Estimates, from a fitted model

Columns: ML-estimated ε_∞; ML-estimated band gap [eV]; ML-estimated thermal conductivity [W m⁻¹ K⁻¹]; ML-estimated volume per atom [Å³ per atom]; ML-estimated Young's modulus [GPa]
BaP12Pd4 | 13.8 0.74 4.65 17.8 132
tetragonal Sr2CaO2Cl2 (I4/mmm) | 3.17 5.7 2.14 20 81
Eu2NiO4 | 5.3 2.6 4.24 12.7 159
Cs5ZrCl9 | 2.59 5.4 0.500 36 17.3
Sn0.36In1.64O3.057 | 3.99 3.4 7.1 12.6 175
Sn0.88Zr0.12O2 | 4.05 4.1 28.2 11.9 255
Sc2Nb2S2Te3P2 | 13.9 0.35 1.49 22 84
cubic Rb0.95B0.05Cl (Fm-3m) | 2.20 7.2 1.37 35 19.1
Ga0.8In0.2P | 9.1 2.2 20.0 21 122
Si0.99Ge0.01O2 | 2.32 8.6 5.7 12.9 91
Tl3ZnCd3Br9Cl2 | 3.83 3.6 0.366 31 20.9
Al0.31Ga0.69N | 4.75 4.1 32.9 11.1 292
LiZnCoF5 | 2.15 4.7 2.44 11.1 89
Cr2Cu0.05S4Fe0.95 | 11.6 1.0 2.79 17.8 98
SeF6 | 1.92 6.8 1.47 14.8 10.6
Zr3HgSe6S | 9.4 0.9 0.88 24 62